Crystal; Theory; Remark; Result
NiPS3(001)/MoSe2(0001) heterojunction; ML-r2SCAN+rVV10 with HSE06 band edges; -; valence band offset ΔE_v (positive if lower in MoSe2) -1.4 eV
C2/m BaBiO3(010) on Pm-3m BaSnO3(110), fit 4; ML-r2SCAN+rVV10 with HSE06 band edges; -; valence band offset ΔE_v (positive if lower in BaSnO3) 2.0 eV
BeF2(10-10)/CaI2(0001) heterojunction; ML-r2SCAN+rVV10 with HSE06 band edges; -; valence band offset ΔE_v (positive if lower in CaI2) -5.3 eV
I-42d AgInTe2(001) on P63/mmc InSe(0001); ML-r2SCAN+rVV10 with HSE06 band edges; -; valence band offset ΔE_v (positive if lower in InSe) 0.0 eV
P4/nmm ThOTe(001) on Fm-3m CaTe(100); ML-r2SCAN+rVV10 with HSE06 band edges; -; valence band offset ΔE_v (positive if lower in CaTe) -0.6 eV
CaTiO3(100)/Bi2Ti4O11(201) heterojunction; ML-r2SCAN+rVV10 with HSE06 band edges; -; valence band offset ΔE_v (positive if lower in Bi2Ti4O11) -0.5 eV
AlP(110)/BeSe(110) heterojunction; ML-r2SCAN+rVV10 with HSE06 band edges; -; valence band offset ΔE_v (positive if lower in BeSe) 0.1 eV
AgAlS2(110)/CaCd2P2(0001) heterojunction; ML-r2SCAN+rVV10 with HSE06 band edges; -; valence band offset ΔE_v (positive if lower in CaCd2P2) -1.1 eV
InAs(111)A/ZnAl2Se4(100) heterojunction; ML-r2SCAN+rVV10 with HSE06 band edges; -; valence band offset ΔE_v (positive if lower in ZnAl2Se4) 1.2 eV
AuBr(001)/BaSnO3(100) heterojunction, fit 2; ML-r2SCAN+rVV10 with HSE06 band edges; -; valence band offset ΔE_v (positive if lower in BaSnO3) 0.5 eV
I41/amd TiO2(112) on Cmc21 Si2N2O(100); ML-r2SCAN+rVV10 with HSE06 band edges; -; valence band offset ΔE_v (positive if lower in Si2N2O) -0.8 eV
Bi2O2Se(103)/InSe(0001) [P-6m2] heterojunction; ML-r2SCAN+rVV10 with HSE06 band edges; -; valence band offset ΔE_v (positive if lower in InSe) 0.2 eV
P-3m1 PtS2(0001) on R-3m B6As(01-12); ML-r2SCAN+rVV10 with HSE06 band edges; -; valence band offset ΔE_v (positive if lower in B6As) 1.7 eV
P-3m1 Er2O2Se(0001) on P63/mmc MoTe2(0001); ML-r2SCAN+rVV10 with HSE06 band edges; 4f levels left out; valence band offset ΔE_v (positive if lower in MoTe2) 0.4 eV
F-43m ZnS(110) on F-43m BeSe(111)A; ML-r2SCAN+rVV10 with HSE06 band edges; -; valence band offset ΔE_v (positive if lower in BeSe) -0.6 eV
BaZnO2(10-10)/Ta3N5(001) heterojunction; ML-r2SCAN+rVV10 with HSE06 band edges; -; valence band offset ΔE_v (positive if lower in Ta3N5) -1.2 eV
ZrSiO4(100)/CuInS2(110) heterojunction; ML-r2SCAN+rVV10 with HSE06 band edges; -; valence band offset ΔE_v (positive if lower in CuInS2) -3.4 eV
Na2O(110)/CuInSe2(110) heterojunction; ML-r2SCAN+rVV10 with HSE06 band edges; -; valence band offset ΔE_v (positive if lower in CuInSe2) -1.9 eV
orthorhombic BaTiO3(100)/AgTcO4(101) heterojunction; ML-r2SCAN+rVV10 with HSE06 band edges; -; valence band offset ΔE_v (positive if lower in AgTcO4) 0.2 eV
BeSe(110)/CaO2(001) heterojunction; ML-r2SCAN+rVV10 with HSE06 band edges; -; valence band offset ΔE_v (positive if lower in CaO2) 0.7 eV
AlF3(0001)/LiNbO2(0001) heterojunction; ML-r2SCAN+rVV10 with HSE06 band edges; -; valence band offset ΔE_v (positive if lower in LiNbO2) -7.2 eV
TlBiS2(0001)/hexagonal ZnS(10-10) [4H polytype] heterojunction; ML-r2SCAN+rVV10 with HSE06 band edges; -; valence band offset ΔE_v (positive if lower in ZnS) 1.7 eV
Si(100)/trigonal La2O3(0001) heterojunction; ML-r2SCAN+rVV10 with HSE06 band edges; -; valence band offset ΔE_v (positive if lower in La2O3) 3.0 eV
Fm-3m SrF2(110) on Fm-3m CaF2(111); ML-r2SCAN+rVV10 with HSE06 band edges; -; valence band offset ΔE_v (positive if lower in CaF2) 0.0 eV